Formula & Theory & Remark & Density ρ [g/cm^3] \\
\hline
glassy Si0.62Ge0.22Ba0.16O1.84 & ML-r2SCAN+rVV10 & a learned potential made the glass & 3.23 \\
glassy Bi0.57Ta0.43O1.93 & ML-r2SCAN+rVV10 & a learned potential made the glass & 8.40 \\